Rough figures, taken from calculations and perturbed at random.

Question: For a substitutional sulfur impurity next to a substitutional sulfur impurity in Ge, what is the binding energy (positive if they attract) (between neutral defects) in approximate DFT-HSE06? Answer: about 1.37 eV.
For a gallium vacancy next to fluorine at the nitrogen position in GaN, the binding energy (positive if they attract) (between neutral defects) expected from approximate DFT-HSE06 is about 5.34 eV.
For a boron vacancy next to beryllium at the boron position in h-BN (No. 194) (remark: Be_B–v_B(0) can rearrange into a lower defect; Be_B–v_B(0) has rearranged away from the named sites; Be_B–v_B can rearrange into a lower defect; v_B can rearrange into a lower defect), we find the approximate DFT-HSE06 binding energy (positive if they attract) (between neutral defects) to be about 2.3 eV.
Modelling C on As's site next to interstitial H in CuAu-I ordered InGaAs2 (P-4m2, an ordered alloy) with approximate DFT-HSE06, one finds that the binding energy (positive if they attract) (between neutral defects) is about 2.2 eV.
The short answer is that the approximate DFT-HSE06 binding energy (positive if they attract) (between neutral defects) for an arsenic vacancy next to tellurium at the arsenic position in CuAu-type In0.5Ga0.5As (atomically ordered alloy) is about 0.12 eV.
The approximate DFT-HSE06 functional places the binding energy (positive if they attract) (between neutral defects) for Ga on Sn's site next to Ga on Sn's site in rutile SnO2 (P42/mnm) at about 0.57 eV.
Approximate DFT-HSE06 binding energy (positive if they attract) (between neutral defects) for a nitrogen vacancy next to aluminum at the gallium position in GaN: about -0.3 eV.
Checked the approximate DFT-HSE06 binding energy (positive if they attract) (between neutral defects) for tantalum at the zirconium position next to aluminum at the zirconium position in monoclinic ZrO2 (No. 14) and got about 4.09 eV.
The binding energy (positive if they attract) (between neutral defects) that approximate DFT-HSE06 assigns to sulfur at the oxygen position next to magnesium at the gallium position in beta-Ga2O3 is about 1.36 eV.
For the binding energy (positive if they attract) (between neutral defects) for a hafnium vacancy next to silicon at the hafnium position in ferroelectric orthorhombic HfO2 (remark: the host may rearrange around Si_Hf–v_Hf(0); v_Hf(0) can rearrange into a lower defect; the host may rearrange around v_Hf(0); v_Hf can rearrange into a lower defect), the approximate DFT-HSE06 value is about 1.12 eV.
Result for Sn on In's site next to Zn on Ga's site in InGaZnO4 (P2/m, an ordered alloy), approximate DFT-HSE06 level, binding energy (positive if they attract) (between neutral defects): about 2.7 eV.
Our approximate DFT-HSE06 estimate of the binding energy (positive if they attract) (between neutral defects) for a substitutional antimony impurity next to a substitutional gold impurity in Si is 1.0 eV.
Approximate DFT-HSE06 | a hydrogen interstitial defect next to a substitutional tin impurity in C (No. 227) | binding energy (positive if they attract) (between neutral defects) | about -0.47 eV
For antisite silicon on the carbon sublattice next to phosphorus at the carbon position in 4H-SiC (No. 186), the binding energy (positive if they attract) (between neutral defects) expected from approximate DFT-HSE06 is about -0.1 eV.
For the binding energy (positive if they attract) (between neutral defects) for magnesium at the silicon position next to magnesium at the silicon position in 4H-SiC (remark: Mg_Si–Mg_Si can rearrange into a lower defect), the approximate DFT-HSE06 value is -0.02 eV.
Estimated binding energy (positive if they attract) (between neutral defects) for Mg on C's site next to N on C's site in C (Fd-3m) (approximate DFT-HSE06): about 5.4 eV.
